the NbSe2–single-layer PdS2 interface was studied in ML-r²SCAN+rVV10 with HSE06 band edges (remark: this method failed a lab check), where its Schottky barrier Φ_n equals 1.49 eV.
Within ML-r²SCAN+rVV10 with HSE06 band edges, the Nb(110)–single-layer α-In2Se3 (tetrahedral In down) interface (remark: this method failed a lab check) is found to have a Schottky barrier Φ_n of 0.49 eV.
Within ML-r²SCAN+rVV10 with HSE06 band edges, the NbSe2–single-layer MoSSe (S side down) interface (remark: this method failed a lab check) is found to have a Schottky barrier Φ_n of 1.18 eV.
monolayer PbI2 on 1T-TaSe2 was studied in ML-r²SCAN+rVV10 with HSE06 band edges (remark: this method failed a lab check), where its Schottky barrier Φ_n equals 0.73 eV.
monolayer BiOCl on Ca2N was studied in ML-r²SCAN+rVV10 with HSE06 band edges (remark: this method failed a lab check), where its Schottky barrier Φ_n equals -0.35 eV.
monolayer Bi2Se3 on Pb(110) was studied in ML-r²SCAN+rVV10 with HSE06 band edges (remark: this method failed a lab check), where its Schottky barrier Φ_n equals -0.84 eV.
Within ML-r²SCAN+rVV10 with HSE06 band edges, monolayer WSi2N4 on PtTe (remark: this method failed a lab check) is found to have a Schottky barrier Φ_n of 1.73 eV.
monolayer PtS2 on Ti2CCl2 was studied in ML-r²SCAN+rVV10 with HSE06 band edges (remark: this method failed a lab check), where its Schottky barrier Φ_n equals 0.49 eV.
Within ML-r²SCAN+rVV10 with HSE06 band edges, the NiAl(110)–single-layer h-BN interface (remark: this method failed a lab check) is found to have a Schottky barrier Φ_n of 3.43 eV.
Within ML-r²SCAN+rVV10 with HSE06 band edges, the Cu(110)–single-layer ZrNCl interface (remark: this method failed a lab check) is found to have a Schottky barrier Φ_n of 0.05 eV.
Within ML-r²SCAN+rVV10 with HSE06 band edges, the Cu3Au(111)–single-layer BiOI interface (remark: this method failed a lab check) is found to have a Schottky barrier Φ_n of -0.45 eV.
the IrO2(110)–single-layer WSSe (Se side down) interface was studied in ML-r²SCAN+rVV10 with HSE06 band edges (remark: this method failed a lab check), where its Schottky barrier Φ_n equals 1.92 eV.
Within ML-r²SCAN+rVV10 with HSE06 band edges, the Ag(100)–single-layer WSSe (Se side down) interface (remark: this method failed a lab check) is found to have a Schottky barrier Φ_n of 0.76 eV.
the HfTe2–single-layer MoSi2N4 interface was studied in ML-r²SCAN+rVV10 with HSE06 band edges (remark: this method failed a lab check), where its Schottky barrier Φ_n equals 1.24 eV.
Within ML-r²SCAN+rVV10 with HSE06 band edges, the Y(10-10)–single-layer WSSe (Se side down) interface (remark: this method failed a lab check) is found to have a Schottky barrier Φ_n of 0.72 eV.
the Pb(100)–single-layer Sb2Te3 interface was studied in ML-r²SCAN+rVV10 with HSE06 band edges (remark: this method failed a lab check), where its Schottky barrier Φ_n equals -0.22 eV.
Within ML-r²SCAN+rVV10 with HSE06 band edges, the Ga(010)–single-layer antimonene interface (remark: this method failed a lab check) is found to have a Schottky barrier Φ_n of 0.78 eV.
Within ML-r²SCAN+rVV10 with HSE06 band edges, monolayer ZrSe3 on TiN(100) (remark: this method failed a lab check) is found to have a Schottky barrier Φ_n of 0.34 eV.
monolayer MoS2 on Pt(110) was studied in ML-r²SCAN+rVV10 with HSE06 band edges (remark: this method failed a lab check), where its Schottky barrier Φ_n equals 0.89 eV.
Within ML-r²SCAN+rVV10 with HSE06 band edges, the Ru(10-10)–single-layer PtS2 interface (remark: this method failed a lab check) is found to have a Schottky barrier Φ_n of 1.60 eV.
Within ML-r²SCAN+rVV10 with HSE06 band edges, the VS2–single-layer ZrS3 interface (remark: this method failed a lab check) is found to have a Schottky barrier Φ_n of 0.95 eV.
monolayer InSe on Zn(0001) was studied in ML-r²SCAN+rVV10 with HSE06 band edges (remark: this method failed a lab check), where its Schottky barrier Φ_n equals 0.21 eV.
the graphite–single-layer ZrNCl interface was studied in ML-r²SCAN+rVV10 with HSE06 band edges (remark: this method failed a lab check), where its Schottky barrier Φ_n equals 0.24 eV.
monolayer GeS on Cd(0001) was studied in ML-r²SCAN+rVV10 with HSE06 band edges (remark: this method failed a lab check), where its Schottky barrier Φ_n equals 0.75 eV.